Values estimated by a neural network for possibly hypothetical materials (not first-principles results)

## Ta2Si [I4/mcm]
ML-r2SCAN+rVV10 results
incompressibility: 229 GPa

## Te<sub>4</sub>Zr<sub>3</sub> [Cmmm], (201) surface plane
ML-RPBE results
ΔE_H (RPBE): -0.10 eV

## a-HfO<sub>2</sub>–largely disordered CdHf interface
ML-r2SCAN meta-GGA results
remark: a learned potential made the glass
ideal work of separation with unrelaxed surfaces: 2.94 J/m^2

## MgIrGa2 [P21/c]
ML-HSE06 hybrid DFT results
predicted E<sub>g</sub>: 0.08 eV